Learned estimates of DFT results (not first-principles results)

According to ML-r2SCAN+rVV10, BaZnBiP (space group I4/mmm) has a lowest unscreened intraband plasma energy over electric-field directions of 0.40 eV.